# Learned estimates of DFT results for known or invented materials

We ran ML-r²SCAN on Al2CaSr6Si12O34 (P-1, #2) and found that its electron-polaron binding energy Eb is 166 meV.

When ordered Mg0.5Cd0.5O (R3m, #160) is calculated with ML-r2SCAN+rVV10 and r2SCAN, the electron-polaron binding energy Eb is 55 meV.

When In2MgGeN4 (I-42m, #121) is calculated with ML-r²SCAN, the electron-polaron binding energy Eb is 27 meV.

When YLiS2 (Pna21, #33) is calculated with ML-r²SCAN, the electron-polaron binding energy Eb is 95 meV.

When SnPdS3 (C2/m, #12) is calculated with ML-r2SCAN+rVV10 and r2SCAN, the electron-polaron binding energy Eb is 15 meV.

When ordered Ge0.5Sn0.5CrO3 (R3, #146) is calculated with ML-r²SCAN, the electron-polaron binding energy Eb is 115 meV.

We ran ML-r2SCAN+rVV10 and r2SCAN on rubidium selenide (Rb2Se) (Fm-3m, #225) and found that its electron-polaron binding energy Eb is 41 meV.

We ran ML-r2SCAN+rVV10 and r2SCAN on Na2Si3As6Pt3 (P212121) and found that its electron-polaron binding energy Eb is 9 meV.

We ran ML-r2SCAN+rVV10 and r2SCAN on CsSmCuAuS4 (P21/c) and found that its electron-polaron binding energy Eb is 41 meV.

We ran ML-r²SCAN on BaAg3P7 (P21/m, #11) and found that its electron-polaron binding energy Eb is 7 meV.

When CaZnBO3F (P-6, #174) is calculated with ML-r²SCAN, the electron-polaron binding energy Eb is 169 meV.

When RbP4N7 (P-3) is calculated with ML-r²SCAN, the electron-polaron binding energy Eb is 167 meV.

When Sr4OBr6 (P-1, #2) is calculated with ML-r2SCAN+rVV10 and r2SCAN, the electron-polaron binding energy Eb is 64 meV.

We ran ML-r²SCAN on ZnCaGe2O6 (C2/c, #15) and found that its electron-polaron binding energy Eb is 111 meV.

We ran ML-r²SCAN on Sr3Ga4F18 (Ibam) and found that its electron-polaron binding energy Eb is 212 meV.

We ran ML-r²SCAN on LaAsTeS (P21/c, #14) and found that its electron-polaron binding energy Eb is 14 meV.

We ran ML-r²SCAN on Sn2Sc3SbF22 (P21/m, #11) and found that its electron-polaron binding energy Eb is 287 meV.

We ran ML-r²SCAN on BaSrGe (Pnma) and found that its electron-polaron binding energy Eb is 8 meV.

We ran ML-r²SCAN on Mg3TeS2 (Cc) and found that its electron-polaron binding energy Eb is 34 meV.

When Ta2Ra2O7 (Cmc21, #36) is calculated with ML-r²SCAN, the electron-polaron binding energy Eb is 228 meV.

When TaZn2N3 (C2/m, #12) is calculated with ML-r²SCAN, the electron-polaron binding energy Eb is 78 meV.

We ran ML-r²SCAN on GaZn2AgS4 (I-4, #82) and found that its electron-polaron binding energy Eb is 19 meV.

When Mn4SiTe2Se3S (P-6m2, #187) is calculated with ML-r2SCAN+rVV10 and r2SCAN, the electron-polaron binding energy Eb is 28 meV.

When SbBGeO6 (P-31c, #163) is calculated with ML-r²SCAN, the electron-polaron binding energy Eb is 114 meV.